compound  symmetry  method  F_vib including zero-point energy at 100 K [meV/atom]
Ba2SiS4 (barium thiosilicate)  I-42m  ML-r2SCAN+rVV10  34
Sc3BSe6  P6_3/m  ML-r2SCAN+rVV10  33
Ba3Ra2Sr25Te30  C2/m  ML-r2SCAN+rVV10  8
Na3Ni2RuO6  Fddd  ML-r2SCAN+U  60
Ba3Sr3Bi2N2  P6_3/mmc  ML-r2SCAN+rVV10  15
Na2Zr3OF12  R-3m  ML-r²SCAN  53
Ba3Te2S  P-3m1  ML-r2SCAN+rVV10  9
TiV4Te12  P-1  ML-r2SCAN+rVV10  17